compound	theory	remark	result
V(110) in contact with FeSi-structured RhSi(001)	ML-r2SCAN+rVV10	this method failed a lab check	work of separation 4.4 J/m²
Ir(001) in contact with rhombohedral oxyfluoride-structured YOF(0001)	ML-r2SCAN+rVV10	this method failed a lab check	work of separation 0.6 J/m²
cubic TaN(100)/orthorhombic SnO2(001) Schottky contact	ML-r2SCAN+rVV10 with HSE06 band edges	this method failed a lab check	electron barrier -0.3 eV
Sn/AlGaN2(0001) stack	ML-r2SCAN with HSE06 band edges	this method failed a lab check	electron barrier 1.6 eV